Machine-learning estimates, not calculations

crystal, method, remark, result
CsPbCl₃(100) (Pm3̄m)/BaTe₃(001) (P4̄2₁m) interface, estimated r²SCAN+rVV10, -, work of interfacial separation 0.2 J m-2
Ta₂C(0001)–CuZn(110) interface, estimated r²SCAN+rVV10, "this method has passed no lab check, and failed one on pairs that react", work of separation (WoS) 4.1 J m-2
BaF₂(110) (Fm3̄m)/K₂S₃(010) (Cmc2₁) interface, estimated r²SCAN+rVV10, -, work of interfacial separation 0.5 J m-2
Si₃N₄(101̄0) (P31c)/BeTe(110) (F4̄3m) interface, estimated r²SCAN+rVV10, -, work of interfacial separation 1.9 J m-2
ZnGa₂O₄(001)–Pd(111) interface, estimated r²SCAN+rVV10, this method failed a lab check: a work of adhesion's change between two substrates, work of separation (WoS) 1.4 J m-2
LaGa₂(0001) (P6/mmm)/YSb(100) (Fm3̄m) interface, estimated r²SCAN+rVV10, -, work of interfacial separation 1.4 J m-2
P63/mmc PdTe(0001) on Pnma TiSi(001), estimated r²SCAN+rVV10, -, work of interfacial separation 2.7 J m-2
Pd₄S(100) (P4̄2₁c)/Fe(100) (Im3̄m) interface, estimated r²SCAN+rVV10, -, work of interfacial separation 3.3 J m-2
IrO₂(100) (P4₂/mnm)/Bi₂GeO₅(100) (Cmc2₁) interface, estimated r²SCAN+rVV10, this method failed a lab check: work of separation, work of interfacial separation 2.7 J m-2
V(110) (Im3̄m)/K₂S₃(110) (Cmc2₁) interface, estimated r²SCAN+rVV10, this method failed a lab check: work of separation, work of interfacial separation 2.2 J m-2
SrSnO₃(010) (Pnma)/BeS(110) (F4̄3m) interface, estimated r²SCAN+rVV10, -, work of interfacial separation 1 J m-2
Bi₂Te₂Se(0001) (R3̄m)/HfO₂(101) (P4₂/nmc) interface, estimated r²SCAN+rVV10, -, work of interfacial separation 0.3 J m-2